These calculated values have been blurred a little, so none is exact

low quartz (silicon(IV) oxide), complex of a vacant oxygen site and a substitutional sulfur impurity at the oxygen site; approximate HSE06 (remark: S_O–v_O(+2) has rearranged away from the named sites; S_O–v_O(+2) may not be converged); pairing energy ((S_O-Va_O)^2+ formed from S_O^0 + Va_O^2+, energy cost of separating the pair) 0.38 eV
zinc blende carborundum, complex of a vacant silicon site and a substitutional phosphorus impurity at the silicon site; approximate HSE06 (remark: P_Si–v_Si can rearrange into a lower defect; v_Si can rearrange into a lower defect); pairing energy ((P_Si-Va_Si)^- formed from P_Si^+ + Va_Si^- + e⁻, energy cost of separating the pair) 0.86 eV
rhombohedral LaAlO3 in R-3c, Si on Al's site next to Si on Al's site; approximate HSE06; pairing energy (neutral pair from neutral constituents, energy cost of separating the pair) 0.19 eV
tetragonal InGaAs2 in P-4m2, Fe_i migration, ordered zinc-blende, charge state +1, unpaired electrons: 3; approximate HSE06 (remark: The search reached its limit of time before it had tried every likely hop, so a lower path is likelier than usual); migration energy for two-dimensional diffusion in the (0 0 1) plane 0.31 eV
gallium monoarsenide, complex of a substitutional nitrogen impurity at the arsenic site and a substitutional copper impurity at the gallium site; approximate HSE06; pairing energy (Fermi energy at mid-gap, energy cost of separating the pair) -0.03 eV
beta-gallium sesquioxide in C2/m, complex of a substitutional germanium impurity at the gallium site and a substitutional carbon impurity at the oxygen site; approximate HSE06 (remark: the host may rearrange around C_O–Ge_Ga(+7); C_O–Ge_Ga(+7) may not be converged; C_O(+5) may not be converged); pairing energy (Fermi level at the host's own trapped hole's level, energy cost of separating the pair) -0.78 eV
α-quartz germanium(IV) oxide in P3_121, complex of a substitutional yttrium impurity at the germanium site and a substitutional phosphorus impurity at the germanium site; approximate HSE06; donor level (0/+) above E_v 1.7 eV
aluminium nitride, complex of a substitutional yttrium impurity at the aluminum site and a substitutional carbon impurity at the nitrogen site; approximate HSE06 (remark: C_N–Y_Al(+4) may not be converged); transition level (3+/4+) above E_v 0.11 eV
elemental silicon, complex of a nickel interstitial and substitutional germanium; approximate HSE06 (remark: Ge_Si–Ni_i(+1) is lower with its parts further apart; Ge_Si–Ni_i(0) is lower with its parts further apart); donor level (0/+) above E_v 0.29 eV
monoclinic zirconium(IV) oxide in P2_1/c, complex of a substitutional chlorine impurity at the oxygen site and a substitutional carbon impurity at the oxygen site; approximate HSE06 (remark: a level of C_O–Cl_O may be missing); transition level (−/3+) above E_v 3.04 eV
cubic diamond (carbon), complex of substitutional silicon and substitutional boron; approximate HSE06; donor level (0/+) above E_v 0.32 eV
hexagonal boron nitride, complex of a substitutional carbon impurity at the nitrogen site and antisite boron on the nitrogen sublattice; approximate HSE06 (remark: B_N–C_N(-3) may not be converged); pairing energy ((B_N-C_N)^3- formed from B_N^2- + C_N^-, energy cost of separating the pair) -1.84 eV